Estimated by a model fitted to DFT

We ran surrogate HSE06 on an extra Cr atom between lattice sites and La substituting for Zr on neighbouring sites in monoclinic ZrO2 and found that its binding energy for La_Zr(-1) + Cr_i(0) → La_Zr–Cr_i(-1) is 0.32 eV.

We ran ML-predicted HSE06 on Zn at a site normally held by Mo and the Cl_S substitutional defect side by side in bulk 2H-MoS2 and found that its binding energy with the Fermi level at mid-gap is 1.59 eV.

When substitutional C on the Si site in the first coordination shell of an interstitial Cu atom in 3C-SiC is calculated with ML-estimated HSE06, the binding energy for E_F pinned at the valence band's top is 0.77 eV.

When O at an interstitial site complexed with vanadium at an interstitial site in wurtzite GaN is calculated with estimated DFT-HSE06, the Eb (positive means attraction) for Fermi energy at mid-gap is 1.42 eV.

We ran surrogate HSE06 on a complex of Ga substituting for Hf and a Fe interstitial in HfZrO4 [Pc] (an ordered alloy) and found that its binding energy (positive if they attract) (Ga_Hf(-1) + Fe_i(+1) → Ga_Hf–Fe_i(0)) is 0.74 eV.

When the nearest-neighbour configuration of Cu at an interstitial site and a single P atom replacing O in monoclinic HfO2 [P21/c] is calculated with ML-predicted HSE06, the E_B (neutral) is 3.82 eV.

We ran estimated HSE06 on Mg substituting for Be directly beside one H atom in an interstitial position in wurtzite BeO and found that its binding energy (positive if they attract) (Mg_Be(0) + H_i(-1) → Mg_Be–H_i(-1)) is 0.62 eV.

When the O vacancy next to interstitial Be in MgO [Fm-3m] is calculated with ML-estimated HSE06, the complex binding energy with E_F at mid-gap is 1.43 eV.

We ran ML-predicted HSE06 on a nearest-neighbor pair of an extra, interstitial Cu atom and Sr substituting for Zn in ZnTe [F-43m] and found that its binding energy evaluated at mid-gap is 0.2 eV.

When Ag on Al's site next to As on Al's site in alpha-Al2O3 is calculated with ML-HSE06, the binding energy (positive if they attract) (Ag_Al(-2) + As_Al(0) → Ag_Al–As_Al(-2)) is 0.27 eV.

When the first-neighbour pair formed by an extra Li atom between lattice sites and Al occupying one Sc site in bixbyite Sc2O3 is calculated with ML-estimated HSE06, the binding energy for all-neutral constituents is 0.67 eV.

We ran estimated HSE06 on a Sc_Ga substitution next to tungsten substituting for indium in CuAu-I ordered InGaAs2 [P-4m2] (an ordered alloy) and found that its binding energy (positive if they attract) (Fermi level at the conduction band's bottom) is 0.11 eV.

When substitutional I on the Te site and one Na atom in an interstitial position side by side in zinc-blende CdTe is calculated with surrogate HSE06, the equilibrium binding energy at mid-gap is -0.3 eV.

We ran estimated HSE06 on the C_O-F_i complex in rutile SnO2 [P42/mnm] and found that its energy gain upon C_O(+2) + F_i(-1) → C_O–F_i(+1) is 1.38 eV.

We ran ML-HSE06 on substitutional Mo on the Ga site with Si occupying one Ga site as its nearest neighbour in β-Ga2O3 and found that its binding energy (positive if they attract) (Mo_Ga(+1) + Si_Ga(+1) → Mo_Ga–Si_Ga(+2)) is -0.33 eV.

When substitutional Sn on the Ti sublattice paired with a vacant Ti site in anatase (TiO2) is calculated with estimated HSE06, the neutral binding energy is 0.28 eV.

We ran ML-HSE06 on substitutional Sn on the Y sublattice paired with a H interstitial in bixbyite Y2O3 and found that its binding energy for Sn_Y(+1) + H_i(+1) → Sn_Y–H_i(+2) is -0.02 eV.

We ran ML-HSE06 on the Zr_Si-H_i complex in beta-Si3N4 [P63/m] and found that its binding energy (positive if they attract) (Zr_Si(-2) + H_i(-1) → Zr_Si–H_i(-3)) is -0.15 eV.

We ran ML-estimated HSE06 on C on N's site next to W on Al's site in w-AlN and found that its defect-pair binding energy for C_N(0) + W_Al(+2) → C_N–W_Al(+2) is 2.68 eV.

When interstitial Be and interstitial Cu side by side in diamond cubic Si [Fd-3m] is calculated with ML-HSE06, the binding energy when E_F lies at the valence band's top is -0.48 eV.

We ran ML-predicted HSE06 on one C atom in place of a host In atom as a nearest neighbour of a single C atom replacing In in zinc-blende InP and found that its equilibrium binding energy at the conduction band's bottom is 1.2 eV.

We ran ML-HSE06 on In on B's site next to interstitial H in zinc-blende BAs and found that its complex binding energy with E_F at the valence band's top is 0.39 eV.

When a nearest-neighbor pair of an extra, interstitial Cu atom and Fe on the Ce site in fluorite CeO2 is calculated with ML-estimated HSE06, the complex binding energy for total charge 0 is 1.18 eV.

We ran ML-HSE06 on interstitial Be beside Nb at a Cu site in cuprite Cu2O and found that its Fermi-level-dependent binding energy at the valence band's top is -1.99 eV.

We ran ML-estimated HSE06 on a complex of a Ga vacancy and an As atom at an interstitial site in zinc-blende GaAs and found that its binding energy with pair and constituents neutral is 3.06 eV.

We ran ML-predicted HSE06 on Mg on W's site next to Na on W's site in bulk 2H-WS2 and found that its E_B (neutral) is 1.95 eV.

When La occupying one Ga site directly beside the Ge_Ga substitutional defect in zinc-blende GaP is calculated with ML-estimated HSE06, the defect-pair binding energy for Ge_Ga(+1) + La_Ga(0) → Ge_Ga–La_Ga(+1) is 0.09 eV.

When Ti on the In sublattice in the first coordination shell of Zr substituting for Zn in crystalline InGaZnO4, with Ga and Zn ordered in rows is calculated with ML-predicted HSE06, the E_B (neutral) is -0.37 eV.

When Sr on the In site beside substitutional Ga on the O sublattice in bixbyite In2O3 [Ia-3] is calculated with ML-predicted HSE06, the reaction energy gain for Ga_O(+1) + Sr_In(-1) → Ga_O–Sr_In(0) is 0.87 eV.

We ran estimated HSE06 on one Sb atom in place of a host Ge atom immediately neighbouring B substituting for Ge in diamond-cubic Ge and found that its equilibrium binding energy at the conduction band's bottom is 0.34 eV.

We ran ML-predicted HSE06 on Al replacing a Si atom paired with a Re atom occupying a Si site in α-quartz SiO2 [P3221] and found that its binding energy for E_F pinned at the valence band's top is 0.77 eV.

We ran ML-HSE06 on a N_C substitution beside chlorine at a carbon site in C [Fd-3m] and found that its binding energy (positive if they attract) (Fermi level at mid-gap) is 2.66 eV.